# Machine-learning estimates for known or invented materials (not simulated directly)

Calculations on BiRh₄La (space group F4̄3m, cubic) with ML-r²SCAN yield an electrical resistivity at 300 K of 74 μΩ cm.